Approximate values from a learned model for real and hypothetical materials

Within ML-r²SCAN with HSE06's shift, a-(GeO2)0.66(WO3)0.34 (remark: a learned potential made the glass; this method failed a lab check) is found to have a predicted Tauc band gap of 4.43 eV.

a-Ti44Ag11S45 (at.%) was studied in ML-r²SCAN with HSE06's shift (remark: a learned potential made the glass; this method failed a lab check), where its predicted Tauc band gap equals 2.42 eV.

Within ML-r²SCAN with HSE06's shift, a-Ge28Te43Se29 (at.%) (remark: a learned potential made the glass; this method failed a lab check) is found to have a predicted Tauc band gap of 0.84 eV.

Within ML-r²SCAN with HSE06's shift, a-(Nb2O5)0.562(ZrO2)0.438 (remark: a learned potential made the glass; this method failed a lab check) is found to have a predicted Tauc band gap of 4.23 eV.